Machine-learned estimates follow: all values approximate what the named method would give, and none is a calculation or measurement. Some random noise has been added.

We report the estimated DFT (r2SCAN) segregation energy (minimum dopant energy over interface sites minus its energy within the semiconductor) for substitutional N on the Si site at the boundary between Si (111) and a film of ZrGe (remark: an idealized interface) as -3.8 eV.
With exchange and correlation described by estimated DFT (r2SCAN), the interface segregation energy for B on a host lattice site at the interface that Ge (001) forms with ZrSi (remark: an idealized interface) is -1.0 eV.
Modelling Bi on a host lattice site at the junction of Sb and Si (110) (remark: an idealized interface) with estimated DFT (r2SCAN), one finds that the dopant segregation energy (best interface site relative to the semiconductor interior, negative if the interface is preferred) is -0.92 eV.
Method: estimated DFT (r2SCAN); property: solute segregation energy (energy with the dopant at its preferred interface site less that with it in the semiconductor); structure: a single B atom replacing Si at the junction of Sc3RuC4 (relaxed from COD 4302610) and Si (110) (remark: an idealized interface); value: 0.3 eV.
If estimated DFT (r2SCAN) is used for the Sc_i defect at the interface of Si (001) with an overlayer of Ti (remark: an idealized interface), the resulting solute segregation energy (energy with the dopant at its preferred interface site less that with it in the semiconductor) is about -3.0 eV.
Turning to the Y2Zr2O7/Si3Ge (001) heterointerface hosting B at an interstitial site (remark: an idealized interface; a learned potential made the glass), the estimated DFT (r2SCAN) segregation energy (energy change on moving the dopant from inside the semiconductor to its most stable interface site) amounts to about -3.8 eV.
Q: What is the estimated DFT (r2SCAN) segregation energy (minimum dopant energy over interface sites minus its energy within the semiconductor) for TiAl on SiGe (110) with B at a site normally held by Si at the interface (remark: an idealized interface)? A: -0.6 eV.
Result for an interstitial Zn atom at the interface that Si (111) forms with Hf3Si2 (U3Si2 type) (remark: an idealized interface), estimated DFT (r2SCAN) level, dopant segregation energy (best interface site relative to the semiconductor interior, negative if the interface is preferred): about -2.3 eV.
Checked the estimated DFT (r2SCAN) interfacial segregation energy (energy at the preferred interface site, taking the semiconductor interior as zero) for In on the Ge sublattice at the interface that Ge (001) forms with Bi (remark: an idealized interface) and got -1.0 eV.
Checked the estimated DFT (r2SCAN) bulk-to-interface segregation energy for C at an interstitial site at an interface site in the Ni2Ge/Si (110) stack (remark: an idealized interface) and got -1.9 eV.
With exchange and correlation described by estimated DFT (r2SCAN), the segregation energy (best interface site versus semiconductor bulk, negative values favour pile-up) for the Mo_i defect located at the Si (001)/B0.9Hf0.1O1.55 boundary (remark: an idealized interface; a learned potential made the glass) is about 0.1 eV.
